| Compound | Method | E_c − E_F at the interface [eV] |
|---|---|---|
| Pd(111) on Nb2O5(111) (B-type pentoxide structure) | ML-r²SCAN+rVV10 with HSE06 band edges | 1.0 |
| Y(0001) on Zr-terminated orthorhombic perovskite-type SrZrO3(010) | ML-r²SCAN+rVV10 with HSE06 band edges | 0.6 |
| Tl(0001) on Li3PO4(110) (lithiophosphate structure) | ML-r²SCAN+rVV10 with HSE06 band edges | 4.4 |
| W(110) on SrO-terminated cubic perovskite-type SrTiO3(001) | ML-r²SCAN+rVV10 with HSE06 band edges | 0.1 |
| Ag(111) on YOF(0001) (rhombohedral oxyfluoride structure) | ML-r²SCAN+rVV10 with HSE06 band edges | 3.2 |
| Cu(001) on LiYF4(112) (scheelite structure) | ML-r²SCAN+rVV10 with HSE06 band edges | 4.0 |
| Fe(110) on B-type pentoxide-type Ta2O5(111) | ML-r²SCAN+rVV10 with HSE06 band edges | 0.9 |
| Tl(0001) on Mg-ended KMgF3(001) (cubic perovskite structure) | ML-r²SCAN+rVV10 with HSE06 band edges | 4.1 |
| TiAl(101) on wurtzite-type GaN(11−20) | ML-r²SCAN+rVV10 with HSE06 band edges | 0.9 |
| CuAu(101) on SrHfO3(001) (orthorhombic perovskite structure) | ML-r²SCAN+rVV10 with HSE06 band edges | 2.5 |
| La(001) on TiO2(101) (anatase structure) | ML-r²SCAN+rVV10 with HSE06 band edges | 0.0 |
| Cu3Au(111) on orthorhombic perovskite-type LaScO3(001) | ML-r²SCAN+rVV10 with HSE06 band edges | 2.7 |
| CuAu(101) on zircon-type ZrSiO4(101) | ML-r²SCAN+rVV10 with HSE06 band edges | 3.4 |
| Cu(001) on rhombohedral oxyfluoride-type YOF(0001) | ML-r²SCAN+rVV10 with HSE06 band edges | 3.0 |
| Zn(0001) on antifluorite-type Na2O(110) | ML-r²SCAN+rVV10 with HSE06 band edges | 0.6 |
| Ti(0001) on β-YF3-type YF3(111) | ML-r²SCAN+rVV10 with HSE06 band edges | 3.1 |
| Be(0001) on scheelite-type PbWO4(101) | ML-r²SCAN+rVV10 with HSE06 band edges | 2.4 |
| Sn(100) on rutile-type MgF2(100) | ML-r²SCAN+rVV10 with HSE06 band edges | 2.3 |
| Al(111) on orthorhombic perovskite-type NaTaO3(010) | ML-r²SCAN+rVV10 with HSE06 band edges | 0.0 |
| Fe(110) on ZrO2(111) (baddeleyite type) | ML-r²SCAN+rVV10 with HSE06 band edges | 1.3 |
| Rh(001) on ZrO2(001) (tetragonal zirconia structure) | ML-r²SCAN+rVV10 with HSE06 band edges | 1.8 |
| Be(0001) on B-type pentoxide-type Ta2O5(100) | ML-r²SCAN+rVV10 with HSE06 band edges | 0.8 |
| Sn(100) on B-type pentoxide-type Ta2O5(100) | ML-r²SCAN+rVV10 with HSE06 band edges | 0.5 |
| Ir(001) on monazite-type LaPO4(001) | ML-r²SCAN+rVV10 with HSE06 band edges | 3.9 |